Every entry in this file is a machine-learned estimate of what the listed functional would return, not a calculated or measured result. Some random noise has been added.

Note on an overlayer of In(101) on V-ended VB2(0001) (aluminium diboride structure) with C at 7.2 atoms per nm² at the buried interface (remark: this method has passed no lab check, and failed one on pairs that react): relaxed film-substrate work of separation with ML-estimated r2SCAN+rVV10 is 2.02 J/m².
The value we adopt for the ML-estimated r2SCAN+rVV10 relaxed film-substrate work of separation of the Cu(111)-on-Mo2N(001) (anti-anatase structure) interface carrying F at 0.20 monolayer coverage (remark: this method has passed no lab check, and failed one on pairs that react) is about 1.3 J/m2.
The table lists the ML-estimated r2SCAN+rVV10 relaxed work of separation (cost per unit area of detaching the film, with the impurity on the more favourable face) for the Au(111)/rock salt-type KCl(001) stack with 2.6 Cl atoms per square nanometre between the layers (remark: this method failed a lab check: a work of adhesion's change between two substrates) as about 0.4 J/m2.
With ML-estimated r2SCAN, the relaxed work of separation for the Pd(001)-on-rutile-type RuO2(101) interface carrying Al impurities at 6.2e14 cm⁻² (remark: not checked against measurements) is 2.1 J/m².
In ML-estimated r2SCAN, the relaxed work of separation associated with Ca(111) on ScB2(10-11) (aluminium diboride structure) with 0.44 ML of Si trapped beneath the film (remark: not checked against measurements) is about 1.71 J/m².
ML-estimated r2SCAN relaxed film-substrate work of separation for the Bi(0001)/baddeleyite-type ZrO2(001) boundary decorated with Cl at an areal density of 11.2 nm^-2 (remark: not checked against measurements): 0.21 J/m².
The interfacial work of separation (both surfaces relaxed, impurity retained by the one that binds it more strongly) obtained with ML-estimated r2SCAN for a layer of TiN(001) on a substrate of ζ-Fe2N-type V2C(110) with 13.7 atoms of H per square nanometre sandwiched between them (remark: not checked against measurements) is 0.97 J/m².
The ML-estimated r2SCAN+rVV10 result for the film-substrate work of separation (including relaxation, with the impurity remaining on the surface where it is more stable) of W(110) bonded to Mo-ended Mo2B(001) (CuAl2 structure) with 8.2 atoms of Cr per square nanometre in between (remark: this method has passed no lab check, and failed one on pairs that react) is 5.12 J/m².
